amorphous Si37Y34Ta18Ti11 oxide; ML-DFT-HSE06 (remark: a learned potential made the glass); estimated band gap including tail states 4.72 eV
Hf3GaN2(11-22) surface (P63/mmc, no. 194); ML-DFT-r2SCAN; specific surface energy 1.87 J/m²